Surrogate-model predictions

## alpha-quartz SiO2, nearest-neighbour configuration of Sb substituting for Si and one Li atom in an interstitial position
ML-predicted HSE06 results
energy gain upon Sb_Si(-1) + Li_i(-1) → Sb_Si–Li_i(-2): 1.03 eV

## zinc-blende GaAs, complex of an As atom occupying a Ga site and substitutional In on the Ga sublattice
ML-estimated HSE06 results
energy released by the reaction As_Ga(+2) + In_Ga(0) → As_Ga–In_Ga(+2): 0.01 eV